Machine-learning estimates for known or invented materials (not simulated directly).

| compound | symmetry | theory | n |
|---|---|---|---|
| Y2Te2Se | P-3m1 | ML-HSE06 | 2.71 |
| HfMo2O8 | Pmn21 | ML-r2SCAN | 1.86 |
| SmVO4 | Cm | ML-r²SCAN, of the electrons alone, at long wavelengths | 2.01 |
| ordered Ba1.5Sr0.5Ta2O7 | P1 | ML-r²SCAN, of the electrons alone, at long wavelengths | 2.12 |
| Ba3InSe4Br | I4/mcm | ML-r²SCAN and r²SCAN+rVV10 | 2.30 |
| CsCu2NbS4 | P4mm | ML-r2SCAN | 2.22 |
| NaHf2N3 | P-3 | ML-r²SCAN and HSE06 | 2.48 |
| Zn2Fe(TaO4)2 | P-1 | ML-HSE06 | 2.06 |